Estimated by a model fitted to DFT

ML-estimated r²SCAN+rVV10 predicts that a film of LaOBr (001) on KErTe₂ (11-20) has an interfacial work of separation of 0.26 J/m2.
ML-estimated r²SCAN+rVV10 gives a film of TiSe (10-10) on Fe (110) an interfacial work of separation of 2.88 J/m2.
ML-estimated r²SCAN+rVV10 gives a film of ZnPtF₆ (01-12) on AlN (11-20) an interfacial work of separation of 1.99 J/m2.
ML-estimated r²SCAN+rVV10 predicts that a film of Ga₂Te₅ (101) on YOF (0001) has an interfacial work of separation of 0.22 J/m2.
ML-estimated r²SCAN+rVV10 gives Pm-3m LaZn(100) on Pnnm OsAs2(010) (remark: this method failed a lab check: work of separation) an interfacial work of separation of 2.5 J/m2.
ML-estimated r²SCAN+rVV10 predicts that a film of MnPt (110) on PtIn₂ (110) has an interfacial work of separation of 2.62 J/m2.
ML-estimated r²SCAN+rVV10 gives a film of InGaP₂ (100) [zincblende (110)] on NdRhO₃ (001) an interfacial work of separation of 1.84 J/m2.
ML-estimated r²SCAN+rVV10 predicts that Cmcm VB(111) on Cmcm ScGe(010) has an interfacial work of separation of 2.85 J/m2.
ML-estimated r²SCAN+rVV10 gives a film of ZnWO₄ (110) on RbAgO (110) an interfacial work of separation of 0.8 J/m2.
ML-estimated r²SCAN+rVV10 gives Fm-3m YSe(100) on Pm-3m PrMg(100) an interfacial work of separation of 1.4 J/m2.
ML-estimated r²SCAN+rVV10 predicts that I4/mcm CoSn2(110) on P6/mmm ZrB2(10-11) has an interfacial work of separation of 2.23 J/m2.
ML-estimated r²SCAN+rVV10 predicts that F-43m CuCl(110) on I-42m Cu2HgGeS4(110) has an interfacial work of separation of 0.64 J/m2.
ML-estimated r²SCAN+rVV10 gives Fm-3m VN(100) on R-3m PtCoO2(11-20) an interfacial work of separation of 2.36 J/m2.
ML-estimated r²SCAN+rVV10 gives a film of Hf₃Al₃C₅ (0001) on ZrTe (11-20) an interfacial work of separation of 1.94 J/m2.
ML-estimated r²SCAN+rVV10 predicts that a film of Ti₃B₄ (001) on Ti₃Al (10-10) has an interfacial work of separation of 3.28 J/m2.
ML-estimated r²SCAN+rVV10 predicts that R-3m RbHoS2(0001) on Imma Ca3GeO(110) has an interfacial work of separation of 0.37 J/m2.
ML-estimated r²SCAN+rVV10 predicts that Nb (110) on La-terminated La₂SiO₅ (010) (remark: this method failed a lab check: a work of adhesion's change between two substrates) has an interfacial work of separation of 1.5 J/m2.
ML-estimated r²SCAN+rVV10 predicts that I4/mmm MoSi2(001) on Fm-3m Ag(110) has an interfacial work of separation of 2.07 J/m2.
ML-estimated r²SCAN+rVV10 gives a film of MoN (10-10) on CsPbCl₃ (100) (remark: this method failed a lab check: work of separation) an interfacial work of separation of 1.06 J/m2.
ML-estimated r²SCAN+rVV10 predicts that a film of Ta₂Ni (110) on ZnTe (110) (remark: this method failed a lab check: work of separation) has an interfacial work of separation of 2.2 J/m2.
ML-estimated r²SCAN+rVV10 gives a film of BaTe (100) on Zr₃GeO₈ (001) an interfacial work of separation of 0.81 J/m2.
ML-estimated r²SCAN+rVV10 predicts that I41md NbP(001) on Cmcm CaTi2O4(001) has an interfacial work of separation of 2.54 J/m2.
ML-estimated r²SCAN+rVV10 predicts that a film of rhombohedral Ga₂O₃ (10-11) on CuGaO₂ (11-20) has an interfacial work of separation of 1.78 J/m2.
ML-estimated r²SCAN+rVV10 predicts that Cu(111) on BeO(10−10) (wurtzite structure) (remark: this method failed a lab check: a work of adhesion's change between two substrates) has an interfacial work of separation of 0.67 J/m2.